# Neural-network predictions for real and hypothetical materials (not calculations)

crystal & theory & remark & work of separation [J/m²] \\
\hline
Cs$_{2}$PaF$_{7}$ (001) [C2/c] on top of TlAlF$_{4}$ (001) [P4/mmm] & ML-r2SCAN+rVV10 & this method failed a lab check & 0.31 \\
InN (11-20) [P6$_{3}$mc] on top of CuInSe$_{2}$ (110) [I-42d] & ML-r2SCAN+rVV10 & this method failed a lab check & 1.01 \\
Rb$_{2}$ZnCl$_{4}$ (001) [Pnma] on top of SnO$_{2}$ (100) [P4$_{2}$/mnm] & ML-r2SCAN+rVV10 & this method failed a lab check & 0.40 \\
LiF (100) [Fm-3m] on top of K$_{2}$SnCl$_{6}$ (110) [Fm-3m] & ML-r2SCAN+rVV10 & this method failed a lab check & 0.16 \\
La$_{2}$O$_{3}$ (0001) [P-3m1] on top of MoO$_{2}$ (010) [P2$_{1}$/c] & ML-r2SCAN+rVV10 & this method failed a lab check & 1.31 \\
VIr$_{3}$ (110) [Pm-3m] on top of NbN (10-11) [P-6m2], fit 2 & ML-r2SCAN+rVV10 & this method failed a lab check & 5.25 \\
BaPdS$_{2}$ (110) [Cmcm] on top of WSe$_{2}$ (0001) [P6$_{3}$/mmc] & ML-r2SCAN+rVV10 & this method failed a lab check & 0.34 \\
AlAs (100) [F-43m] on top of BaZnOS (010) [Cmcm] & ML-r2SCAN+rVV10 & this method failed a lab check & 0.80 \\
NaF (100) [Fm-3m] on top of GaSb (110) [F-43m] & ML-r2SCAN+rVV10 & this method failed a lab check & 0.15 \\
Al$_{2}$O$_{3}$ (0001) [R-3c] on top of B (11-20) [R-3m] & ML-r2SCAN+rVV10 & this method failed a lab check & 2.54 \\
Pm (0001) [P6$_{3}$/mmc] on top of GaN (11-20) [P6$_{3}$mc] & ML-r2SCAN+rVV10 & this method failed a lab check & 2.83 \\
YPtSb (100) [F-43m] on top of SnO$_{2}$ (101) [P4$_{2}$/mnm], fit 2 & ML-r2SCAN+rVV10 & this method failed a lab check & 1.98 \\